{"formula": "Ca3ZnGa2Te4S3", "sg": "P-43m", "case": "Te on Zn's site, in the growth that favours it most", "xc": "ML-r2SCAN+rVV10 with HSE06 band edges", "remark": "further charges may be stable", "formation energy with Fermi level at valence band top (charge +2) [eV]": 0.3}
{"formula": "RbK2Cu3As2", "sg": "R-3m", "case": "at 300 K", "xc": "ML-r²SCAN", "lattice thermal conductivity [W/(m K)]": 0.9}